Estimates, from a fitted model

For each compound: ML-estimated thermal conductivity [W/(m K)]; ML-estimated energy of formation [eV/atom]; ML-estimated volume per atom V₀ [Å³]; ML-estimated hardness [GPa]; ML-estimated bulk modulus K [GPa]
LiTb0.98Er0.02F4 (No. 88) is 4.3 -4.0 12.1 2.61 80
CaSr2N2 is 2.4 -0.79 21 3.52 64
LiCr4Sb3Se11 is 1.0 -0.60 22 2.11 51
CsGeS3 is 1.0 -0.9 30 1.07 13
MgCaCO4 is 3.5 -2.7 11.3 4.58 90
CaLa0.001F2 is 10 -4.2 13.6 1.69 80
Nd2Si1.9Ge0.1O7 is 1.5 -3.5 12.8 8.3 130
KPr(WO4)2 is 2.5 -2.7 14.0 4.38 90
Y2FeS4 is 2.2 -1.8 23 3.29 74
PbS2O5 is 1.4 -1.3 14.7 1.66 29
LiLaS2 (No. 14) is 1.8 -2.1 22 2.64 55
PtO3 is 16 -0.25 11.3 10.1 100
NaSeTaO2 is 2.3 -2.3 16.5 4.03 74
sodium lutetium tungstate is 2.8 -2.7 12.2 4.77 120
BiInSe2O is 1.1 -0.8 23 1.55 61
yttrium(III) selenide is 2.6 -2.1 28 2.75 55